Rough figures, taken from calculations and perturbed at random

An Al atom occupying a Hf site paired with a H interstitial in HfZrO4 [Pc] (an ordered alloy) was studied in approximate HSE06, where its energy released by the reaction Al_Hf(-1) + H_i(-1) → Al_Hf–H_i(-2) equals -0.22 eV.

Within approximate HSE06, a Ba atom occupying a Hf site paired with Zr in place of one Hf atom in monoclinic HfO2 (remark: the host may rearrange around Ba_Hf–Zr_Hf(+1); a lower state of Ba_Hf–Zr_Hf(+1) may be missing; the host may rearrange around Ba_Hf(+1); a lower state of Ba_Hf(+1) may be missing) is found to have a fixed-charge binding energy for Ba_Hf(+1) + Zr_Hf(0) → Ba_Hf–Zr_Hf(+1) of -0.03 eV.

Within approximate HSE06, the F_O-Ga_Al complex in α-Al2O3 is found to have a distance of the +1/-1 level below the conduction band of 1.25 eV.

Vanadium migration by the interstitial mechanism in Ga2O3 [C2/m] (β-phase, charge +3, unpaired electrons: 2) was studied in approximate r2SCAN (remark: In r2SCAN a form with the displaced host atom further from the guest, or the host further rearranged, lies up to 0.2 eV below the lowest compact form), where its migration barrier (along [0 0 1]) equals 0.85 eV.

Within approximate HSE06, the V_Ca defect directly beside the Na-on-Ca substitution in CaF2 [Fm-3m] (remark: the host may rearrange around Na_Ca–v_Ca(-1)) is found to have a location of ε(-1/-2) above the valence band edge of 2.46 eV.

Hf on La's site next to Si on La's site in A-type La2O3 was studied in approximate HSE06 (remark: the host may rearrange around Hf_La–Si_La(+5)), where its pair binding energy at total charge +5 equals 0.61 eV.

Sc on the Al sublattice paired with one Mg atom in place of a host Al atom at nearest-neighbour distance in wurtzite AlN [P63mc] was studied in approximate HSE06, where its pair binding energy (Mg_Al(0) + Sc_Al(0) → Mg_Al–Sc_Al(0)) equals 0.06 eV.

In occupying one Si site next to an interstitial Si atom in diamond cubic Si [Fd-3m] was studied in approximate HSE06, where its binding energy (attraction positive) for In_Si(-1) + Si_i(+2) → In_Si–Si_i(+1) equals 1.14 eV.

The Zn_Sn substitutional defect and the Zn_Sn substitutional defect side by side in rutile SnO2 was studied in approximate HSE06 (remark: Zn_Sn–Zn_Sn(-4) may not be converged), where its binding energy (positive if they attract) (Zn_Sn(-2) + Zn_Sn(-2) → Zn_Sn–Zn_Sn(-4)) equals -1.79 eV.

Within approximate HSE06, the first-neighbour pair formed by the O monovacancy and one H atom in an interstitial position in rhombohedral LaAlO3 (remark: the atom fills the vacancy) is found to have a binding energy when E_F lies at the conduction band's bottom of 1.89 eV.

O on Se's site next to interstitial H in 2H-WSe2 [P63/mmc] was studied in approximate HSE06, where its depth of the 0/-1 level below the CBM equals -0.18 eV.

Zr at a site normally held by In and W substituting for In on neighbouring sites in bixbyite In2O3 was studied in approximate HSE06, where its +4/+3 level, VBM-referenced equals 2.18 eV.

Gallium at a silicon site paired with germanium substituting for silicon in alpha-quartz SiO2 [P3221] was studied in approximate HSE06, where its association energy for Ga_Si(-1) + Ge_Si(0) → Ga_Si–Ge_Si(-1) equals 0.08 eV.

A C interstitial beside substitutional B on the C sublattice in 4H-SiC was studied in approximate HSE06 (remark: B_C–C_i(+1) has rearranged away from the named sites), where its location of ε(+1/-1) above the valence band edge equals 2.58 eV.

Within approximate HSE06, fluorine on the nitrogen site next to scandium in place of one gallium atom in hexagonal GaN is found to have a binding energy (positive if they attract) (F_N(0) + Sc_Ga(0) → F_N–Sc_Ga(0)) of 0.15 eV.

The +2 state of Mg atom at an interstitial site in Si3N4 [P63/m] (β-phase) was studied in approximate HSE06, where its kinetic barrier to long-range diffusion (along [0 0 1]) equals 0.06 eV.

Within approximate HSE06, a N_O substitution paired with interstitial fluorine in monoclinic ZrO2 [P21/c] (remark: N_O–F_i(+4) can rearrange into a lower defect; the host may rearrange around N_O–F_i(+4); N_O–F_i can rearrange into a lower defect; the host may rearrange around F_i(0); F_i can rearrange into a lower defect) is found to have an energy gain upon N_O(+4) + F_i(0) → N_O–F_i(+4) of 2.01 eV.

A complex of an O atom occupying a N site and the N vacancy in h-BN was studied in approximate HSE06 (remark: O_N–v_N(+1) has rearranged away from the named sites; O_N–v_N can rearrange into a lower defect), where its association energy for O_N(+1) + v_N(0) → O_N–v_N(+1) equals 0.68 eV.

Within approximate HSE06, the Si-on-Ge substitution next to H at an interstitial site in α-quartz GeO2 is found to have a charge-neutral pair binding energy of 0.11 eV.

The nearest-neighbour configuration of F on the O sublattice and the N-on-O substitution in cubic Sc2O3 [Ia-3] was studied in approximate HSE06, where its transition level below conduction band (0/-1) equals -0.27 eV.

Within approximate HSE06, a complex of P replacing a Si atom and P in place of one Si atom in Si2N2O [Cmc21] is found to have a Fermi-level-dependent binding energy at the valence band's top of -0.51 eV.

Within approximate HSE06, carbon on the sulfur site next to a vacant molybdenum site in molybdenite (MoS2) [P63/mmc] (remark: C_S–v_Mo(-2) can rearrange into a lower defect; C_S–v_Mo can rearrange into a lower defect) is found to have a transition level above valence band (-1/-2) of 1.17 eV.

Within approximate HSE06, a Mg atom occupying a Zn site next to a F atom at an interstitial site in InGaZnO4 [P2/m] (an ordered alloy) (remark: Mg_Zn–F_i(+1) can rearrange into a lower defect; Mg_Zn–F_i can rearrange into a lower defect; the host may rearrange around Mg_Zn–F_i(+1)) is found to have a thermodynamic charge transition level (+2/+1) from the valence band of 0.1 eV.

N on As's site next to O on As's site in zinc-blende GaAs [F-43m] was studied in approximate HSE06 (remark: the host may rearrange around N_As–O_As(-1)), where its ε(+1/-1) − E_V equals 0.8 eV.